## Al6TeO12 in R-3, #148
ML-r²SCAN results
high-frequency dielectric constant ε_∞: 3.38

## LaZnAsO in P4/nmm, #129, Mn replacing Zn (Mn(Zn)), at the chemical potential limit most favorable to the defect
ML-r2SCAN with HSE06 band edges results
remark: further charges may be stable
formation energy with the Fermi level at midgap: -0.12 eV

## amorphous Ti0.81W0.19O1.027N0.775
ML-r2SCAN+rVV10 results
remark: a learned potential made the glass
density: 5.09 g/cm3

## La3In5 in Cmcm, #63, (100) slab
ML-r²SCAN results
ΔE_O* (r2SCAN): -2.55 eV

## CdAl4As4S in R3m, Cd vacancy, in the growth that favours it most
ML-r2SCAN with HSE06 band edges results
remark: further charges may be stable
formation energy with the Fermi level at midgap: 1.13 eV

## Bi3AlTe6 in Cmc2_1, #36
ML-r²SCAN results
E_f: -0.25 eV/atom

## RbTl(SH)2 in I4/m, #87, evaluated at temperature T = 300 K
ML-r2SCAN+rVV10 results
lattice contribution to thermal conductivity in the isotopically pure limit: 0.63 W/(m K)

## LiScSnO4 in Pnma, #62
ML-r²SCAN results
r2SCAN electronic dielectric constant: 3.83

## manganese monoxide in Pmmn, #59, (010) slab
ML-BEEF-vdW, on RPBE's structures results
BEEF-vdW oxygen adsorption energy E_ads: 0.84 eV

## ScZn4Ge2 in P-1, #2
ML-r²SCAN results
E_f: -0.21 eV/atom

## Fm-3m NbN(100) on P63mc PbI2(0001)
ML-r2SCAN+rVV10 with HSE06 band edges results
remark: this method failed a lab check
n-type SBH: -0.58 eV

## Sn4TeSe7 in R3m, #160
ML-HSE results
predicted band-gap energy: 0.46 eV

## Immm Nb3B4(001) on P-4m2 AlGaAs2(100) [zincblende (110)]
ML-r2SCAN+rVV10 results
remark: this method failed a lab check
interface separation energy: 2.75 J m⁻²

## V2In3RuC3 in P3m1, #156, (10-10) slab
ML-r²SCAN results
specific surface energy: 1.21 J m⁻²

## Rb2Si2H7 in I41md
ML-r²SCAN results
predicted band-gap energy: 2.26 eV

## amorphous Hf88Lu6Ti6 oxide
ML-r2SCAN with HSE06's shift results
remark: a learned potential made the glass; this method failed a lab check
predicted Tauc gap: 4.58 eV

## SrCaPd4 in F-43m, #216, Ca–Pd exchange defect, charge: 0
ML-r²SCAN results
defect formation energy E_form of a closely spaced antisite pair: 1.96 eV

## Mg5PaN5 in C2/m, #12
ML-r²SCAN results
electron band mass: 0.37 m_e

## MgHfZn2 in Fm-3m, #225
ML-r²SCAN results
bulk modulus B_0: 97 GPa

## K2Ti3O7 in P2_1/m, #11
ML-r2SCAN+U results
bulk modulus B_0: 86 GPa

## hafnium triselenide in P2_1/m, #11, F replacing Se (F(Se)), at the chemical potential limit most favorable to the defect
ML-r2SCAN+rVV10 with HSE06 band edges results
remark: further charges may be stable
formation energy with the Fermi level at midgap: 1.38 eV

## magnesium(0001)–monolayer tin diselenide interface
ML-r2SCAN+rVV10 results
unrelaxed W_sep: 6.53 J m⁻²

## HfRh/boron arsenide (110)
ML-r²SCAN results
interfacial energy σ: 0.53 J m⁻²

## yttrium in Im-3m, #229, dilute Co impurity
ML-r²SCAN results
solution energy referenced to the solute's elemental chemical potential: 0.77 eV